ML estimates.

Task: estimate the ML-r2SCAN+rVV10 result for amorphous Ge13Sb12Se60Te15 (remark: a learned potential made the glass).
Answer: Young's modulus 16.3 GPa

Q: What does ML-r2SCAN give for Au2Rh5SnSi2 in P4/mbm?
A: The plasma frequency is 3.64 eV.

Q: What does ML-r2SCAN give for a single palladium impurity atom in tetragonal Sn in I41/amd, tetragonal?
A: The heat of solution from its element is -0.49 eV.

Q: What does ML-r2SCAN give for Y2Mg3In3 in Pmmm?
A: The energy of formation is -0.42 eV/atom.

Q: What does ML-HSE06 give for orthorhombic CsKZn2Ni2F12 in Pmma, orthorhombic?
A: The estimated band gap is 2.27 eV.

Q: What does ML-r2SCAN+rVV10 with HSE06 band edges give for a BeO (10-10) [P63mc]/GaAs (111)B [F-43m] stack, coincidence cell 2?
A: The valence offset (film less substrate) is -4.20 eV.

Task: estimate the ML-r2SCAN+rVV10 result for MgF2 (100) [P42/mnm] deposited on BaHBr (001) [P4/nmm] (remark: this method failed a lab check).
Answer: work of separation 0.30 J/m²

Q: What does ML-r2SCAN give for crystalline V3ScN4 on top of HfSiO4, with 7 O/nm² at the interface (remark: a learned potential made the glass; this method failed a lab check)?
A: The effective work function is 5.17 eV.

Task: estimate the ML-r2SCAN result for triclinic KHP2O6 in P1, triclinic.
Answer: hole mass 17.6 m_e

Task: estimate the ML-RPBE result for the (10-10) surface plane of hexagonal Gd3FeGaS7 in P63, hexagonal.
Answer: adsorption energy of S by RPBE -0.25 eV

Q: What does ML-r2SCAN+rVV10 with HSE06 band edges give for the Pd (111)/ThO2 (111) interface?
A: The electron barrier is 3.15 eV.

Task: estimate the ML-r2SCAN+rVV10 result for tetragonal Ba5GaBi4 in I4/m, tetragonal.
Answer: estimated band gap 0.00 eV

Q: What does ML-r2SCAN give for orthorhombic BeAl2S4 in Pnma, orthorhombic?
A: The electronic permittivity by r2SCAN is 5.51.

Task: estimate the ML-r2SCAN result for the (10-10) surface plane of rhombohedral Ca4Al15 in R-3m, rhombohedral.
Answer: surface energy 0.86 J/m2

Q: What does ML-HSE06 give for amorphous silicon-arsenic-tellurium-selenium (7 at.% Si, 4 at.% As, 71 at.% Te and 18 at.% Se) (remark: a learned potential made the glass)?
A: The estimated gap without tail states is 1.36 eV.

Q: What does ML-r2SCAN give for Sr3Al3SbSi2O14 in P321 (at 300 K)?
A: The isotopically pure lattice thermal conductivity is 2.84 W/(m K).